Q: What does ML-HSE06 hybrid DFT give for a (010)-oriented surface of barium zinc fluoride (BaZnF4) (P21/c, monoclinic) (from the bulk band edges)?
A: The E_vac − E_VBM is 8.89 eV.

Q: What does ML-HSE06 hybrid DFT give for the Ba4OSSe2 (130) surface (Imma, orthorhombic) (from the bulk band edges)?
A: The E_vac − E_VBM is 4.46 eV.

Q: What does ML-r2SCAN meta-GGA give for the (110) surface of Mg7Ta3NbSi2N12 (Fdd2) (from the bulk band edges)?
A: The E_vac − E_VBM is 3.26 eV.

Q: What does ML-r2SCAN+U give for the CaCoO5Te (11-24) surface (P312, trigonal) (from the bulk band edges)?
A: The E_vac − E_VBM is 6.38 eV.

Task: estimate the ML-r2SCAN meta-GGA result for the CaGeSr (101) surface (Pnma, orthorhombic) (from the bulk band edges).
Answer: E_vac − E_VBM 2.88 eV

Task: estimate the ML-r2SCAN+rVV10 result for the K12Pr10S20Se3 (010) surface (P2, monoclinic) (from the bulk band edges) (remark: 4f levels left out).
Answer: E_vac − E_VBM 3.85 eV

Task: estimate the ML-r2SCAN meta-GGA result for the Ca3Hf2O7 (100) surface (Cmc21, orthorhombic) (from the bulk band edges).
Answer: E_vac − E_VBM 4.95 eV

Q: What does ML-r2SCAN meta-GGA give for the BaBe2Ge2S7 (310) surface (Cmcm, orthorhombic) (from the bulk band edges)?
A: The E_vac − E_VBM is 6.42 eV.

Task: estimate the ML-r2SCAN+rVV10 result for the (311) surface of C12H12N4NiO4 (Fddd) (from the bulk band edges).
Answer: E_vac − E_VBM 5.25 eV

Task: estimate the ML-r2SCAN meta-GGA result for the B6Ba2H4O13 (001) surface (P21, monoclinic) (from the bulk band edges).
Answer: E_vac − E_VBM 6.57 eV

Task: estimate the ML-HSE06 hybrid DFT result for the FLiN8Si4Sr4 (100) surface (P4nc, tetragonal) (from the bulk band edges).
Answer: E_vac − E_VBM 3.62 eV

Q: What does ML-HSE06 hybrid DFT give for the Be7GeO30Y14 (011) surface (P21/c, monoclinic) (from the bulk band edges)?
A: The E_vac − E_VBM is 6.84 eV.

Q: What does ML-HSE06 hybrid DFT give for the (011) surface of BaLaAgO3 (P21/m) (from the bulk band edges)?
A: The E_vac − E_VBM is 4.30 eV.

Q: What does ML-HSE06 hybrid DFT give for the CoOSSr (100) surface (Cmcm, orthorhombic) (from the bulk band edges)?
A: The E_vac − E_VBM is 5.08 eV.

Task: estimate the ML-HSE06 hybrid DFT result for the NaSe2Tb (310) surface (I41/amd, tetragonal) (from the bulk band edges) (remark: 4f levels left out).
Answer: E_vac − E_VBM 5.46 eV

Task: estimate the ML-r2SCAN meta-GGA result for the Ge2InO6Rb (111) surface (C2/c, monoclinic) (from the bulk band edges).
Answer: E_vac − E_VBM 6.66 eV

Q: What does ML-HSE06 hybrid DFT give for the brownmillerite C2A (001) surface (from the bulk band edges)?
A: The E_vac − E_VBM is 6.66 eV.

Task: estimate the ML-r2SCAN+U result for a (01-12)-oriented surface of dicobalt trisulfate (Co2(SO4)3) (R-3c, rhombohedral) (from the bulk band edges).
Answer: E_vac − E_VBM 9.13 eV

Task: estimate the ML-HSE06 hybrid DFT result for the F6InNb (111) surface (Fm-3m, cubic) (from the bulk band edges).
Answer: E_vac − E_VBM 7.46 eV

Q: What does ML-r2SCAN meta-GGA give for the O5SiZn3 (11-1) surface (P21/c, monoclinic) (from the bulk band edges)?
A: The E_vac − E_VBM is 7.03 eV.

Q: What does ML-HSE06 hybrid DFT give for the Ca7GeN6 (111) surface (Pbcn, orthorhombic) (from the bulk band edges)?
A: The E_vac − E_VBM is 2.85 eV.

Task: estimate the ML-r2SCAN meta-GGA result for the Ba2CaMoO6 (10-1) surface (P21/c, monoclinic) (from the bulk band edges).
Answer: E_vac − E_VBM 5.98 eV

Task: estimate the ML-HSE06 hybrid DFT result for the FrHfLi3Np4O20Pb3 (1-10) surface (P-1, triclinic) (from the bulk band edges).
Answer: E_vac − E_VBM 6.15 eV

Q: What does ML-r2SCAN+U give for the (11-22) surface of CuAs2O4 (P3m1) (from the bulk band edges)?
A: The E_vac − E_VBM is 5.92 eV.